Machine-learning estimates, not calculations

[ML-HSE06] cubic CaF2, complex of aluminum in place of one calcium atom and a Sn_Ca substitution (remark: shallow levels aren't counted): E(+3/+1) − E_VBM = 4.97 eV
[estimated HSE06] monoclinic ZrO2, C on O's site next to In on Zr's site (remark: shallow levels aren't counted): E(+1/0) − E_VBM = 3.21 eV
[ML-HSE06] α-quartz SiO2, complex of interstitial Li and an empty O lattice site at nearest-neighbour separation: binding energy for all-neutral constituents = 1.42 eV
[surrogate HSE06] wurtzite AlN, Ge-on-Al substitution directly beside C at a site normally held by Al: binding energy (positive if they attract) (C_Al(0) + Ge_Al(+1) → C_Al–Ge_Al(+1)) = 0.48 eV
[surrogate HSE06] zincite (ZnO), hafnium replacing a zinc atom paired with a nickel atom at an interstitial site (remark: shallow levels aren't counted): E(+2/+1) − E_VBM = 2.45 eV
[ML-estimated HSE06] HfO2 (space group Pca21), Mg_Hf-O_i complex: stabilization energy of the pair in Mg_Hf(0) + O_i(0) → Mg_Hf–O_i(0) = 1.59 eV
[ML-HSE06] wurtzite GaN, indium replacing a gallium atom paired with a vacancy on the gallium site: energy released by the reaction In_Ga(0) + v_Ga(-2) → In_Ga–v_Ga(-2) = 0.12 eV
[ML-estimated HSE06] 4H-SiC, substitutional B on the C site and an interstitial N atom on neighbouring sites (remark: shallow levels aren't counted): location of ε(-1/-2) above the valence band edge = 2.86 eV